{"compound": "Rb2NaCrCl6", "space_group": "Fm-3m, no. 225", "method": "ML-HSE06", "lead of parallel spins over the best other order [meV per magnetic atom]": -1}
{"compound": "Au4GeSb3Te8", "space_group": "R-3m, no. 166", "method": "ML-r²SCAN+rVV10", "states at the Fermi level [per eV per atom]": 0.333}
{"compound": "Li2FeSiSe4", "space_group": "Pmn2_1, no. 31", "system": "(010)-oriented surface", "method": "ML-r2SCAN", "tensile surface stress averaged over directions [N/m]": 0.09}
{"compound": "BaMgO2", "space_group": "Pmmn, no. 59", "system": "neutral O vacancy", "method": "ML-r2SCAN", "change of the net moment by a vacancy [μB]": 0.002}
{"compound": "LiNbO3", "space_group": "P2_1/c, no. 14", "system": "(010)-oriented surface", "method": "ML-r2SCAN", "tensile surface stress averaged over directions [N/m]": 0.34}
{"compound": "Ag2MnSnS4", "space_group": "I-42m, no. 121", "method": "ML-r²SCAN shifted to the HSE06 gap", "refractive index at 589 nm (across c)": 2.73}
{"compound": "Mn2GaO4", "space_group": "P4122", "method": "ML-r²SCAN+U", "distance to the next conduction band of its spin [eV]": 0.01}
{"compound": "Ta2Si", "space_group": "I4/mcm, no. 140", "method": "ML-r2SCAN", "bulk over shear modulus": 1.80}
{"compound": "La2NF2", "space_group": "P-3m1, no. 164", "method": "ML-r²SCAN+rVV10", "permittivity at 633 nm (ε2)": 2.0}
{"compound": "K6Mg8Bi6Pd3Pb", "space_group": "P-1, no. 2", "method": "ML-r²SCAN+rVV10", "isochoric specific heat at 298 K [J/(g K)]": 0.261}
{"compound": "C22H18S8Zn", "space_group": "C2, no. 5", "method": "ML-r²SCAN+rVV10", "cohesive energy [eV/atom]": 4.85}
{"compound": "HfSiO4 (101) (I4_1/amd)/Bi2OS2 (001) (P4/nmm) junction", "method": "ML-r²SCAN+rVV10", "shortest distance across [Å]": 2.69}
{"compound": "LiZn(HfO3)(OH)", "space_group": "Pmn2_1, no. 31", "method": "ML-r2SCAN", "Poisson ratio": 0.291}
{"compound": "Zn5Ga4Al", "space_group": "Pmmn, no. 59", "method": "ML-r2SCAN", "daylight through a 10 nm film [%]": 8.8}
{"compound": "CaMn4CoNiO11", "space_group": "P-1", "method": "ML-r²SCAN+U shifted to the HSE06 gap", "Abbe number": 13.4}
{"compound": "LaGa2V6", "space_group": "P6/mmm, no. 191", "method": "ML-r2SCAN", "spin polarisation of current [%]": 1}